Calculated results with some random noise added

bulk 2H-WS2, Cl occupying one S site as a nearest neighbour of Cl occupying one S site | approximate HSE06 | depth of the 0/-1 level below the CBM 0.25 eV
GaSb, Ni interstitial carrying total charge 0, zinc-blende | approximate r2SCAN | migration barrier (in all three dimensions) 0.58 eV
diamond cubic Si in Fd-3m, complex of the Ge_Si substitutional defect and Si at an interstitial site at nearest-neighbour separation | approximate HSE06 | energy lowering upon pairing, Ge_Si(0) + Si_i(0) → Ge_Si–Si_i(0) 0.13 eV
bulk hexagonal BN, single C atom replacing N and a single Mg atom replacing B on neighbouring sites | approximate HSE06 | pair binding energy for a Fermi level at the valence band's top 0.87 eV
β-Si3N4, nearest-neighbor pair of a H atom at an interstitial site and Ti replacing a Si atom | approximate HSE06 | reaction energy gain for Ti_Si(-1) + H_i(-1) → Ti_Si–H_i(-2) -0.03 eV
zinc-blende ZnTe, As atom at an interstitial site, q = +1 | approximate r2SCAN | migration energy (in all three dimensions) 1.05 eV
β-Ga2O3, hafnium substituting for gallium next to an extra, interstitial oxygen atom | approximate HSE06 | ε(+2/+1) above the valence band maximum 0.82 eV
hexagonal GeO2, P_Ge-P_Ge complex | approximate HSE06 (remark: the host may rearrange around P_Ge–P_Ge(0); the host may rearrange around P_Ge(-1)) | pair binding energy at total charge 0 1.09 eV
InGaZnO4 in P2/m, Zn_Ga-V_Ga pair, an ordered alloy | approximate HSE06 (remark: the host may rearrange around Zn_Ga–v_Ga(+2); Zn_Ga–v_Ga(+2) has rearranged away from the named sites; the host may rearrange around v_Ga(0); v_Ga can rearrange into a lower defect) | binding energy (positive if they attract) (Fermi level at the valence band's top) 1.99 eV
α-quartz SiO2, vacant O site and a single F atom replacing O on neighbouring sites | approximate HSE06 (remark: F_O–v_O(+3) may not be converged) | binding energy of the +3 complex -1.06 eV
In0.5Ga0.5As, with In and Ga in alternate (001) planes (the real alloy is mostly random), Be occupying one Ga site and a single In vacancy on neighbouring sites | approximate HSE06 (remark: Be_Ga–v_In can rearrange into a lower defect; v_In can rearrange into a lower defect) | fixed-charge binding energy for Be_Ga(-1) + v_In(-1) → Be_Ga–v_In(-2) -0.54 eV
TiO2, La_Ti with a neighbouring V_Ti carrying total charge -5, anatase | approximate HSE06 | migration barrier (along [1 0 0]) 2.28 eV
C in Fd-3m, one H atom in an interstitial position paired with the N-on-C substitution at nearest-neighbour distance | approximate HSE06 | thermodynamic charge transition level (+1/0) from the valence band 0.2 eV
α-Al2O3, first-neighbour pair formed by a vacancy on the Al sublattice and substitutional Hf on the Al site | approximate HSE06 | distance of the -2/-3 level below the conduction band -0.57 eV
SiGe, ordered as zinc blende (the real alloy is random), single O interstitial directly beside one O atom in an interstitial position | approximate HSE06 | binding energy (positive if they attract) (O_i(0) + O_i(0) → O_i–O_i(0)) 0.12 eV
ZrSiO4 in I41/amd, +4 state of mobile interstitial C, zircon-type | approximate HSE06 | migration barrier (along [0 0 1]) 2.16 eV
diamond-cubic Ge in Fd-3m, O atom at an interstitial site beside interstitial H | approximate HSE06 | pair binding energy for a Fermi level at the valence band's top 1.06 eV
wurtzite GaN, V_Ga-H_i complex | approximate HSE06 | neutral-state association energy 5.1 eV
fluorite-type NiSi2, N on interstitial sites | approximate r2SCAN (remark: The final single points moved r2SCAN's barrier by +0.14 eV, so it depends on the k-points, or on which electronic state a run finds) | migration enthalpy (in all three dimensions) 0.78 eV
HfZrO4 in Pc, nearest-neighbor pair of an extra, interstitial H atom and Ga substituting for Hf, an ordered alloy | approximate HSE06 | binding energy (positive if they attract) (between neutral defects) 5.63 eV
bixbyite Y2O3, substitutional F on the O sublattice diffusing with a O vacancy in the +1 charge state | approximate r2SCAN | migration barrier (in all three dimensions) 1.87 eV
LaAlO3 in R-3c, Ru(i)^+1, rhombohedral, unpaired electrons: 1 | approximate HSE06 | kinetic barrier to long-range diffusion (in all three dimensions) 1.96 eV
rutile SnO2, interstitial Mo carrying total charge +3, unpaired electrons: 3 | approximate HSE06 (remark: At the lowest form or the saddle a carrier is only weakly bound, and spreads over much of the supercell; If the spin changes on the way, to 1 unpaired electrons, the barrier in r2SCAN could be as low as 1.38 eV; If the spin changes on the way, to 1 unpaired electrons, the barrier in HSE06 could be as low as 1.51 eV) | energy barrier for diffusion (excluding formation) (along [1 0 0]) 1.92 eV
4H-SiC, aluminum on the silicon site next to a vacant silicon site | approximate HSE06 (remark: Al_Si–v_Si(0) can rearrange into a lower defect; Al_Si–v_Si can rearrange into a lower defect; v_Si can rearrange into a lower defect) | binding energy (attraction positive) for Al_Si(0) + v_Si(0) → Al_Si–v_Si(0) 0.33 eV
bixbyite In2O3, magnesium on the indium site next to nitrogen in place of one oxygen atom | approximate HSE06 (remark: at or just beyond a band edge in HSE06) | thermodynamic -1/-2 level above the valence band 2.85 eV
baddeleyite (ZrO2), complex of a single H interstitial and interstitial O at nearest-neighbour separation | approximate HSE06 | transition level above valence band (+2/+1) 0.55 eV
wurtzite ZnO, Mg_Zn-N_O complex | approximate HSE06 | complex binding energy, Mg_Zn(0) + N_O(0) → Mg_Zn–N_O(0) -0.3 eV
ZB InP, Zn substituting for In paired with a single Be atom replacing In at nearest-neighbour distance | approximate HSE06 (remark: the host may rearrange around Be_In–Zn_In(0)) | binding energy (positive if they attract) (Fermi level at the valence band's top) 0.37 eV
HfO2, diffusing F interstitials in the +1 charge state, monoclinic | approximate r2SCAN (remark: The r2SCAN search in 96 sites also met a path whose top is at only about 1.8 eV; At the highest saddle the closed shell isn't the lowest electronic state; If the spin changes on the way, to 2 unpaired electrons, the barrier in r2SCAN could be as low as 1.86 eV; If the spin changes on the way, to 2 unpaired electrons, the barrier in HSE06 could be as low as 2.31 eV) | energy barrier for diffusion (excluding formation) (within the (1 0 0) plane) 1.72 eV
zinc-blende ZnSe, 1NN complex of a vacancy on the Se sublattice with a vacancy left by a missing Zn atom | approximate HSE06 | pair binding energy at total charge -2 0.63 eV
wurtzite BeO, vacancy of O next to interstitial H | approximate HSE06 (remark: the atom fills the vacancy) | +3/+1 level relative to the VBM 0.92 eV
hafnon, HfSiO4, Al_Si-P_Si pair | approximate HSE06 | binding energy of the complex formed via Al_Si(0) + P_Si(+1) → Al_Si–P_Si(+1) 0.37 eV